Neural-network predictions for materials that may not exist (not first-principles results)

When ZnSb [Cmcm] is calculated with ML-DFT-r2SCAN, the ħω_p is 6.46 eV.
We ran ML-DFT-r2SCAN on Re₂WTa [Fm-3m] and found that its ħω_p is 6.63 eV.
When Ca8RuAg2 [Cm] is calculated with ML-DFT-r2SCAN, the ħω_p is 2.24 eV.
We ran ML-DFT-r2SCAN on Sc2HfZn3 [P4/mmm] and found that its ħω_p is 3.42 eV.
We ran ML-DFT-r2SCAN on V6Mn5Ru [Immm] and found that its ħω_p is 4.16 eV.
We ran ML-DFT-r2SCAN on Mg2NbNi9 [P4/mmm] and found that its ħω_p is 2.93 eV.
We ran ML-DFT-r2SCAN on Ru₅Ir₃Ag₆Ni₆Sr₃ [P-42m] and found that its ħω_p is 3.06 eV.
We ran ML-r²SCAN+rVV10 on Y6Sb3OSe2 [C2/m] and found that its ħω_p is 3.02 eV.
We ran ML-DFT-r2SCAN on La3MgRh8 [C2] and found that its ħω_p is 2.93 eV.
We ran ML-DFT-r2SCAN on Cu₉CoGe₃Se₁₃ [I-42m] and found that its ħω_p is 1.10 eV.
When Pt₄Sr₃Sb₄ [Immm] is calculated with ML-DFT-r2SCAN, the ħω_p is 3.44 eV.
When Ru₇U₄Ge₆ [P4/mmm] is calculated with ML-DFT-r2SCAN, the ħω_p is 2.05 eV.